Learned estimates of DFT results.

Calculations on monoclinic Au-Pd-W compound Au2Pd5W5 (010) (No. 12) with an ML model of the study of adsorption in HSE06 (starting from r²SCAN's structures) yield a DFT-HSE06 adsorption energy of atomic chlorine of -1.37 eV.
With ML-r²SCAN with HSE06 band edges, we obtain for Mg on La's site in La4Al2O9 (P21/c) (remark: further charges may be stable) a charge-state transition level (0/−) referenced to the VBM of 1.41 eV.